A fitted model's guesses for real and hypothetical materials (not calculations)

compound  space group  case  theory  IP [eV]
Zn10InGa3O16  P2/m  (110) surface  ML-r2SCAN  5.98
tetragonal AsKSr(100) surface  P4/nmm  -  ML-r2SCAN  2.62
orthorhombic Al2NiO6Si(310) surface  Pna2_1  -  ML-r2SCAN+U  6.69
Hf4Zr2Ta4Nb2O27  C2/m  (001) surface  ML-r2SCAN  7.61